Surrogate-model predictions

ML-r2SCAN+rVV10 run on P63/mmc SrAgP(10-10) on Pa-3 PtAs2(100) finished: work of separation = 1 J/m²
ML-r2SCAN+rVV10 run on ZrSi(210)–La(111) interface (remark: this method has passed no lab check, and failed one on pairs that react) finished: work of separation = 2.3 J/m²
ML-r2SCAN+rVV10 run on Td-WTe2(001)/antiperovskite Na3OCl(110) (remark: this method failed a lab check: work of separation) finished: work of separation = 0.4 J/m²
ML-r2SCAN+rVV10 run on CsCl-type NdCd(111)/hexagonal LiPd(10-11) finished: work of separation = 2.2 J/m²
ML-r2SCAN+rVV10 run on fcc Pt(100)/tetragonal K2MgH4(001) (remark: this method failed a lab check: work of separation) finished: work of separation = 1.5 J/m²
ML-r2SCAN+rVV10 run on Ti5Si3(10−10)–Al(001) interface (remark: this method has passed no lab check, and failed one on pairs that react) finished: work of separation = 2.8 J/m²
ML-r2SCAN+rVV10 run on hexagonal Ru(0001)/rhombohedral Bi(0001) finished: work of separation = 1.5 J/m²
ML-r2SCAN+rVV10 run on bcc Nb(110)/cubic KMgF3(100) (remark: this method failed a lab check: work of separation) finished: work of separation = 0.8 J/m²
ML-r2SCAN+rVV10 run on orthorhombic RbO(001)/tetragonal Cu2HgSiTe4(110) finished: work of separation = 0.5 J/m²
ML-r2SCAN+rVV10 run on α-SrBr2(100)/rhombohedral InSe(0001) finished: work of separation = 0.3 J/m²
ML-r2SCAN+rVV10 run on P63/mmc CuS(0001) on P21/c LaVO4(001) (remark: this method failed a lab check: work of separation) finished: work of separation = 0.7 J/m²
ML-r2SCAN+rVV10 run on Im-3m Ta(110) on R-3m MgCN2(01-12) (remark: this method failed a lab check: work of separation) finished: work of separation = 1.1 J/m²
ML-r2SCAN+rVV10 run on C15 MgCu2(100)/cubic Ca(100) finished: work of separation = 1.9 J/m²
ML-r2SCAN+rVV10 run on Pnma IrSi(010) on Pm-3m TiIr3(111) finished: work of separation = 4.5 J/m²
ML-r2SCAN+rVV10 run on N-terminated tungsten carbide-type TaN(10−12)–Pt3Sn(111) interface (remark: this method has passed no lab check, and failed one on pairs that react) finished: work of separation = 2 J/m²
ML-r2SCAN+rVV10 run on hexagonal NbSe2(0001)/cubic CuI(110) (remark: this method failed a lab check: work of separation) finished: work of separation = 0.4 J/m²
ML-r2SCAN+rVV10 run on C2/m TaTe2(20-1) on Pmn21 WTe2(001) finished: work of separation = 0.3 J/m²
ML-r2SCAN+rVV10 run on hexagonal NbB2(0001)/hexagonal YGa2(0001) finished: work of separation = 3.8 J/m²
ML-r2SCAN+rVV10 run on orthorhombic Rh2O3(010)/cubic LiCl(100) finished: work of separation = 0.8 J/m²
ML-r2SCAN+rVV10 run on hexagonal Hf2S(10-12)/tetragonal CaO2(001) (remark: this method failed a lab check: work of separation) finished: work of separation = 7.2 J/m²
ML-r2SCAN+rVV10 run on cubic InP(110)/orthorhombic NiFe2O4(100) [spinel (110)] finished: work of separation = 1.4 J/m²
ML-r2SCAN+rVV10 run on Ti-terminated PbTiO3(100)–Ta(110) interface (remark: this method failed a lab check: a work of adhesion's change between two substrates) finished: work of separation = 2.7 J/m²
ML-r2SCAN+rVV10 run on P6/mmm LaGa2(0001) on Fm-3m MgS(100) (remark: this method failed a lab check: work of separation) finished: work of separation = 1.1 J/m²
ML-r2SCAN+rVV10 run on Fm-3m PbF2(111) on C2221 Y3TaO7(110) finished: work of separation = 1.4 J/m²